Surrogate-model predictions

{"formula": "monoclinic ZrO2", "case": "substitutional Sc on the Zr sublattice paired with Te at an O site", "xc": "ML-predicted HSE06", "binding energy for Sc_Zr(-1) + Te_O(+2) → Sc_Zr–Te_O(+1) [eV]": 1.11}
{"formula": "cubic Y2O3", "case": "Mo in place of one Y atom next to Si substituting for Y", "xc": "ML-estimated HSE06", "remark": "shallow levels aren't counted", "+3/+2 level, VBM-referenced [eV]": 2.51}